Rough figures, taken from calculations and perturbed at random.

Modelling Ta migration by the vacancy mechanism in Nb (Im-3m, bcc, on Nb's site, paired with a vacancy of Nb) with approximate r²SCAN, one finds that the E$_{bind}$ of the vacancy-impurity complex (attractive if > 0) is 0.1 eV.
Applied to the N$_{\mathrm{O}}$-Ca$_{\mathrm{Hf}}$ complex in monoclinic HfO$_2$ (#14) (remark: the host may rearrange around Ca_Hf(0)), approximate HSE gives the complex binding energy (positive means attraction) for neutral pair from neutral constituents as 2.5 eV.
Method: approximate r²SCAN with hybrid band edges; property: conduction-band offset (insulator minus the semiconductor); structure: a niobium pentoxide gate dielectric on AlGaAs$_2$ (remark: a learned potential made the glass; this method failed its lab check); value: about -0.45 eV.
Entry for the Re–vacancy pair moving on the Al sublattice in Al (remark: The lowest form has the vacancy as far from the guest as the definition allows, so they may repel, and be kept together only by the definition): approximate r²SCAN vacancy formation energy = about 0.83 eV.
Question: For interstitial Ta (Ta$_{\mathrm{i}}$) diffusion in corundum Al$_2$O$_3$ (doubly positive, unpaired electrons: 1), what is the migration barrier ΔE$_m$ in all three dimensions (upper limit) in approximate r²SCAN? Answer: 2.9 eV.
The approximate HSE06+SOC number for the conduction-band offset (second layer minus the first layer) of Ge/Zn0.8125Cd0.0625Mg0.125Se on Ge(110) (remark: this method failed a lab check: barrier for electrons) is 0.01 eV.
Approximate PBE0 | the H$_{\mathrm{i}}$-V$_{\mathrm{Hf}}$ complex in monoclinic HfO$_2$ (#14) (remark: the host may rearrange around v_Hf–H_i(+1); the host may rearrange around v_Hf–H_i(0)) | transition level ε(+1/0) measured from the VBM | about 1.5 eV
Entry for H as an interstitial at the interface of Si0.5Ge0.5 on Si(001) (1.69×10¹⁴ per cm²) (remark: the alloy is an ordered stand-in): approximate r²SCAN E$_{seg}$ (relative to bulk Si$_{0.5}$Ge$_{0.5}$) = -0.02 eV.
[approximate HSE] The complex binding energy (positive means attraction) for neutral pair from neutral constituents for the H$_{\mathrm{i}}$-P$_{\mathrm{C}}$ complex in diamond (C) is about 2.8 eV.
Next is Al0.125Ga0.875N/In0.1875Al0.25Ga0.5625N on Al0.125Ga0.875N(10−10) (remark: this method failed a lab check: barrier for holes), where approximate HSE06+SOC puts the valence-band offset (first layer minus the second layer) at about -0.04 eV.
For the E$_{seg}$ (bulk → site) of an amorphous Ti$_{0.50}$(Si,Ge)0.50 contact on Si$_{0.5}$Ge$_{0.5}$ (sample 3) with B next to 3 Ti, 3 Ge and 1 Si atoms at void site 3 of the film, approximate r²SCAN (Ansatz, unrelaxed) yields -1.41 eV.
The approximate HSE06+SOC data give the n-SBH change for phosphorus replacing silicon at site 4 (surrounded by 3 Ti and 3 Si) in atomic plane 2 of sample 17 of an amorphous Ti$_{0.50}$Si$_{0.50}$ contact on silicon as -0.3 eV.
For B_Si at the a-Hf$_{0.50}$Si$_{0.50}$/Si contact (plane 2, site 2, 4 Si neighbours, sample 1), approximate HSE06+SOC gives the E$_{seg}$ (bulk → site) as -0.58 eV.
The approximate r²SCAN functional places the complex binding energy (positive means attraction) for (C$_{\mathrm{N}}$-N$_{\mathrm{O}}$) (q = -2) from C$_{\mathrm{N}}$ (q = -1) + N$_{\mathrm{O}}$ (q = -1) for the N$_{\mathrm{O}}$-C$_{\mathrm{N}}$ complex in N$_2$OSi$_2$ (#36) at about -0.79 eV.
